Machine-learning estimates, not calculations

With ML-estimated r2SCAN+rVV10, we obtain for the TaAs2(20-1) [C2/m]/Nb4O5(101) [P42/nmc] interface a separation work of 1.78 J/m^2.
With ML-estimated r2SCAN+rVV10, we obtain for the Nb3Sn(100) [Pm-3n]/CaWO4(001) [I41/a] interface (remark: this method failed a lab check: work of separation) a separation work of 1.73 J/m^2.
With ML-estimated r2SCAN+rVV10, we obtain for the CsPbCl3(110) [Pm-3m]/Rb2S(110) [Fm-3m] interface a separation work of 0.74 J/m^2.
With ML-estimated r2SCAN+rVV10, we obtain for Fm-3m Ir2P(100) on Pm-3m HfIr3(111) a separation work of 5.33 J/m^2.